Machine-learning estimates, not calculations

crystal	symmetry	case	theory	remark	result
ZB AsGa	-	strontium dopant on a gallium site adjacent to a missing arsenic atom	ML-estimated HSE	shallow levels aren't counted	(2+/0) level relative to the valence band maximum 0.29 eV
monoclinic HfO2	-	aluminum dopant on a hafnium site adjacent to interstitial sodium	surrogate HSE	-	Eb (energy cost of separating the pair) for neutral defects 5.73 eV
4H-CSi	-	fluorine dopant on a carbon site adjacent to interstitial nickel	surrogate HSE	-	Eb (energy cost of separating the pair) for (F(C)-Ni(i))^3+ from F(C)^3+ + Ni(i)^0 0.78 eV
wurtzite AlN	-	bromine dopant on a nitrogen site adjacent to a molybdenum dopant on an aluminum site	ML-predicted HSE	shallow levels aren't counted	(5+/4+) level relative to the valence band maximum 0.2 eV
wurtzite GaN	P6_3mc	rhenium dopant on a gallium site adjacent to a zirconium dopant on a gallium site	ML-HSE	shallow levels aren't counted	(+/0) level relative to the valence band maximum 2.57 eV
hexagonal La2O3	P-3m1	Fe on La's site next to La on O's site	ML-HSE	-	Eb (energy cost of separating the pair) for (Fe(La)-La(O))^6+ from Fe(La)^+ + La(O)^5+ 1.35 eV
alpha-Al2O3	-	indium dopant on an aluminum site adjacent to a silicon dopant on an aluminum site	ML-estimated HSE	-	Eb (energy cost of separating the pair) for neutral defects 0.51 eV
alpha-quartz O2Si	-	hafnium dopant on a silicon site adjacent to an antimony dopant on a silicon site	ML-estimated HSE	shallow levels aren't counted	(+/-) level relative to the valence band maximum 4.53 eV
cuprite (Cu2O)	-	molybdenum dopant on a copper site adjacent to a tantalum dopant on a copper site	surrogate HSE	-	Eb (energy cost of separating the pair) for (Mo(Cu)-Ta(Cu))^2+ from Mo(Cu)^+ + Ta(Cu)^+ -0.03 eV
ZB InP	-	iron dopant on an indium site adjacent to a tantalum dopant on an indium site	estimated HSE	-	Eb (energy cost of separating the pair) for (Fe(In)-Ta(In))^2+ from Fe(In)^0 + Ta(In)^2+ 0.07 eV
HfZrO4	Pc	In on Zr's site next to Si on Hf's site, an ordered alloy	ML-predicted HSE	-	Eb (energy cost of separating the pair) for (In(Zr)-Si(Hf))^+ from In(Zr)^0 + Si(Hf)^+ 0.46 eV
diamond cubic Si	Fd-3m	silver on a lattice site adjacent to tin on a lattice site	surrogate HSE	-	Eb (energy cost of separating the pair) for Fermi energy at the valence band edge 0.34 eV
indium gallium zinc oxide InGaZnO4	P2/m	aluminum dopant on a gallium site adjacent to a rhenium dopant on an indium site, long-range-ordered alloy	ML-predicted HSE	shallow levels aren't counted	(+/0) level relative to the valence band maximum 2.92 eV
C	Fd-3m	chlorine on a lattice site adjacent to palladium on a lattice site	surrogate HSE	shallow levels aren't counted	(2+/+) level relative to the valence band maximum 1.12 eV
monoclinic O2Zr	P2_1/c	scandium dopant on a zirconium site adjacent to interstitial copper	ML-estimated HSE	-	Eb (energy cost of separating the pair) for (Sc(Zr)-Cu(i))^0 from Sc(Zr)^- + Cu(i)^+ 0.47 eV
wurtzite ZnO	P63mc	Ge on Zn's site next to interstitial Ni	estimated HSE	shallow levels aren't counted	(+/0) level's depth below the conduction band minimum 0.12 eV